AsCdGeP (Cc, No. 9) by ML-DFT-r2SCAN => static dielectric constant 15
indium(III) selenide (Cc, No. 9), Mn replacing In (Mn_In) by ML-DFT-HSE06 (remark: further charges may be stable) => (-/0) thermodynamic transition level above the valence band edge 0.2 eV
nickel pyroarsenate (C2/m, No. 12) by ML-r2SCAN+U (remark: without LO-TO splitting) => ω_max(Γ) 974 cm⁻¹
AsGeHgSe6Sr (P1, No. 1) by ML-r2SCAN+rVV10 => effective mass of holes 1.8 mₑ